Surrogate-model predictions

Compound & Space group & System & Method & Energy barrier for diffusion (excluding formation) [eV] \\
\hline
SiC & P63mc & vacancy-mediated Fe diffusion, 4H, on Si's site, paired with a vacancy of Si, charge +2 & ML-predicted HSE06 & 5.98 \\